According to ML-r2SCAN, ScPd2F11 (space group I4/mcm) has a second-order elastic constant C44 of 44 GPa. At the ML-r2SCAN level, Sn2MoO4(VO4)2 (space group Pbcn) shows a second-order elastic constant C44 of 28 GPa. According to ML-r2SCAN, Nd3Si3Pd (space group Cmcm) has a second-order elastic constant C44 of 46 GPa. At the ML-r2SCAN level, Sc3In9Ga9Cu4Sn3 (space group P-42m) shows a second-order elastic constant C44 of 28 GPa. At the ML-r2SCAN level, KLuZnSe3 (space group Cmcm) shows a second-order elastic constant C44 of 8 GPa. According to ML-r2SCAN, YIr2Sn (space group I4/mmm) has a second-order elastic constant C44 of 78 GPa. At the ML-r2SCAN+rVV10 level, Sn2TaTe6 (space group C2/m) shows a second-order elastic constant C44 of 19 GPa. According to ML-r2SCAN, Hf12Zn9Ni8Ag3 (space group R-3m) has a second-order elastic constant C44 of 52 GPa. According to ML-r2SCAN, CuSiPd5 (space group I4/mmm) has a second-order elastic constant C44 of 73 GPa. According to ML-r2SCAN, YNiPS (space group P4/nmm) has a second-order elastic constant C44 of 61 GPa. At the ML-r2SCAN level, Zn2Ge2As3P (space group C2) shows a second-order elastic constant C44 of 58 GPa. According to ML-r2SCAN, Ir2Ga9 (space group P2_1/c) has a second-order elastic constant C44 of 69 GPa. According to ML-r2SCAN+rVV10, RbEuGeS4 (space group P2_1) has a second-order elastic constant C44 of 10 GPa. According to ML-r2SCAN, CePd5As (space group P4/mmm) has a second-order elastic constant C44 of 35 GPa. At the ML-r2SCAN+U level, SrCrSi4O10 (space group P6_3/mmc) shows a second-order elastic constant C44 of 32 GPa. At the ML-r2SCAN level, Sc7Ti2Pb2N7 (space group P4/mbm) shows a second-order elastic constant C44 of 68 GPa.